{"compound": "NaGeAs", "space_group": "P63mc", "method": "ML-r2SCAN", "enthalpy of formation [eV/atom]": -0.4}
{"compound": "ZnZrNb2O8", "space_group": "P2/c", "method": "ML-r2SCAN+rVV10", "enthalpy of formation [eV/atom]": -3.0}
{"compound": "La2YRh", "space_group": "Cmcm", "method": "ML-r2SCAN", "enthalpy of formation [eV/atom]": -0.4}
{"compound": "Y8BiSb3Te4", "space_group": "R-3m", "method": "ML-r2SCAN+rVV10", "enthalpy of formation [eV/atom]": -1.5}